Predictions of a model fitted to DFT (not first-principles results):

Within ML-r2SCAN+rVV10, ZrHfGe₂AsTe (P4/nmm, No. 129) is found to have an estimated band gap of 0.00 eV. Si₃P₂S₃ (P-3m1, No. 164) was studied in ML-r2SCAN+rVV10, where its estimated band gap equals 0.74 eV. Within ML-DFT-r2SCAN, W₃BeMg₂S₁₂ (Cmmm, No. 65) is found to have an estimated band gap of 0.68 eV. Within ML-r2SCAN+rVV10, PtNbTaSe₃S₃ (P-42m, No. 111) is found to have an estimated band gap of 0.00 eV. Ga₂PdNa (Cmcm, No. 63) was studied in ML-DFT-r2SCAN, where its estimated band gap equals 0.00 eV. Within ML-DFT-r2SCAN, La3WO6 (P2/m) is found to have an estimated band gap of 0.77 eV. Within ML-r2SCAN+rVV10, Zr₂SiSe (Cmcm, No. 63) is found to have an estimated band gap of 0.00 eV. ZnPt₅Zr₆ (Immm, No. 71) was studied in ML-DFT-r2SCAN, where its estimated band gap equals 0.00 eV. Within ML-DFT-r2SCAN, Th₃Si₉Ni₆OsRu₂ (Fmmm, No. 69) is found to have an estimated band gap of 0.00 eV. NiLa₂Ge (P4/m, No. 83) was studied in ML-DFT-r2SCAN, where its estimated band gap equals 0.00 eV. Rb₄O₆ (P1, No. 1) was studied in ML-DFT-r2SCAN, where its estimated band gap equals 0.44 eV. Within ML-DFT-r2SCAN, Cu₂Ta₂Ca₃Te₄ (P-3m1, No. 164) is found to have an estimated band gap of 0.00 eV. Within ML-DFT-r2SCAN, YMgAg4 (C2/m) is found to have an estimated band gap of 0.00 eV. Rb₂SeI₄ (I4/mmm, No. 139) was studied in ML-r2SCAN+rVV10, where its estimated band gap equals 1.66 eV. Within ML-DFT-r2SCAN, V₆AsP (Pm-3, No. 200) is found to have an estimated band gap of 0.00 eV. Within ML-DFT-r2SCAN, V3C2 (Fddd) is found to have an estimated band gap of 0.00 eV.